Si–La–O–N glass (32.9 at.% Si, 2.9 at.% La, 52.7 at.% O and 11.6 at.% N) by ML-r²SCAN (remark: a learned potential made the glass) -> formation energy -2.6 eV/atom
Si–Sr–Ti–O–N glass (31.7 at.% Si, 3.7 at.% Sr, 1.5 at.% Ti, 49.2 at.% O and 13.9 at.% N) by ML-r²SCAN (remark: a learned potential made the glass) -> formation energy -2.5 eV/atom
Si–Nb–O–N glass (32.6 at.% Si, 1.7 at.% Nb, 57.8 at.% O and 7.9 at.% N) by ML-r²SCAN (remark: a learned potential made the glass) -> formation energy -2.6 eV/atom
Si–Al–Y–O glass (17.5 at.% Si, 10.9 at.% Al, 8 at.% Y and 63.5 at.% O) by ML-r²SCAN (remark: a learned potential made the glass) -> formation energy -3.2 eV/atom
Si–Mg–Y–O glass (27.1 at.% Si, 7.6 at.% Mg, 1.4 at.% Y and 63.9 at.% O) by ML-r²SCAN (remark: a learned potential made the glass) -> formation energy -2.9 eV/atom
Si–Sc–O glass (22.7 at.% Si, 12.8 at.% Sc and 64.5 at.% O) by ML-r²SCAN (remark: a learned potential made the glass) -> formation energy -3.2 eV/atom
GaAsSbS glass (atomic ratio Ga:As:Sb:S = 12:35:18:35) by ML-r2SCAN+D3 (remark: a learned potential made the glass) -> formation energy -0.2 eV/atom
Si–La–Ta–O glass (14.1 at.% Si, 10.4 at.% La, 9.1 at.% Ta and 66.4 at.% O) by ML-r²SCAN (remark: a learned potential made the glass) -> formation energy -3.2 eV/atom
Si–Al–Ta–O glass (20.5 at.% Si, 13.4 at.% Al, 1.4 at.% Ta and 64.7 at.% O) by ML-r²SCAN (remark: a learned potential made the glass) -> formation energy -3.0 eV/atom
AsTe glass (atomic ratio As:Te = 33:67) by ML-r2SCAN+D3 (remark: a learned potential made the glass) -> formation energy 0.1 eV/atom
GeSbSe glass (atomic ratio Ge:Sb:Se = 33:26:41) by ML-r2SCAN+D3 (remark: a learned potential made the glass) -> formation energy -0.1 eV/atom
Ge–La–Sc–O–N glass (23 at.% Ge, 9.6 at.% La, 5.7 at.% Sc, 47.5 at.% O and 14.2 at.% N) by ML-r²SCAN (remark: a learned potential made the glass) -> formation energy -2.3 eV/atom
GeSbSeS glass (atomic ratio Ge:Sb:Se:S = 45:22:6:27) by ML-r2SCAN+D3 (remark: a learned potential made the glass) -> formation energy -0.1 eV/atom
amorphous La69Si31 oxynitride with 7% N by ML-r²SCAN (remark: a learned potential made the glass) -> formation energy -3.3 eV/atom
amorphous Ga64Sr25Y11 oxynitride with 40% N by ML-r²SCAN (remark: a learned potential made the glass) -> formation energy -1.9 eV/atom
AsTeSe glass (atomic ratio As:Te:Se = 47:34:19) by ML-r2SCAN+D3 (remark: a learned potential made the glass) -> formation energy 0.1 eV/atom
amorphous As18Ge7Te66Se9 by ML-r2SCAN+D3 (remark: a learned potential made the glass) -> formation energy 0.1 eV/atom
amorphous Mg50S26V24 oxide by ML-r²SCAN (remark: a learned potential made the glass) -> formation energy -2.7 eV/atom
SiSbTeS glass (atomic ratio Si:Sb:Te:S = 6:3:77:14) by ML-r2SCAN+D3 (remark: a learned potential made the glass) -> formation energy 0.0 eV/atom
amorphous Bi19Ge25Te56 by ML-r2SCAN+D3 (remark: a learned potential made the glass) -> formation energy -0.1 eV/atom
amorphous As oxynitride with 40% N by ML-r²SCAN (remark: a learned potential made the glass) -> formation energy -1.1 eV/atom
Si–Sc–Mg–O–N glass (27.6 at.% Si, 7 at.% Sc, 2.2 at.% Mg, 53.7 at.% O and 9.5 at.% N) by ML-r²SCAN (remark: a learned potential made the glass) -> formation energy -2.7 eV/atom
amorphous Y42Si36Ta16Ti6 oxide by ML-r²SCAN (remark: a learned potential made the glass) -> formation energy -3.3 eV/atom
amorphous As37Sb11Se52 by ML-r2SCAN+D3 (remark: a learned potential made the glass) -> formation energy 0.0 eV/atom
amorphous Si49La45Mo6 oxynitride with 23% N by ML-r²SCAN (remark: a learned potential made the glass) -> formation energy -2.8 eV/atom
La–Si–Ti–O glass (19.8 at.% La, 14.7 at.% Si, 2.2 at.% Ti and 63.4 at.% O) by ML-r²SCAN (remark: a learned potential made the glass) -> formation energy -3.4 eV/atom
AsTeSe glass (atomic ratio As:Te:Se = 35:52:13) by ML-r2SCAN+D3 (remark: a learned potential made the glass) -> formation energy 0.1 eV/atom
AsTeS glass (atomic ratio As:Te:S = 36:55:9) by ML-r2SCAN+D3 (remark: a learned potential made the glass) -> formation energy 0.1 eV/atom
SiSbSe glass (atomic ratio Si:Sb:Se = 50:29:21) by ML-r2SCAN+D3 (remark: a learned potential made the glass) -> formation energy -0.1 eV/atom
GeSbTeSeS glass (atomic ratio Ge:Sb:Te:Se:S = 22:25:13:4:36) by ML-r2SCAN+D3 (remark: a learned potential made the glass) -> formation energy -0.1 eV/atom
Si–Ta–O–N glass (33 at.% Si, 2.1 at.% Ta, 51.9 at.% O and 13 at.% N) by ML-r²SCAN (remark: a learned potential made the glass) -> formation energy -2.5 eV/atom
Si–Sc–O–N glass (24.8 at.% Si, 12.8 at.% Sc, 50 at.% O and 12.5 at.% N) by ML-r²SCAN (remark: a learned potential made the glass) -> formation energy -2.7 eV/atom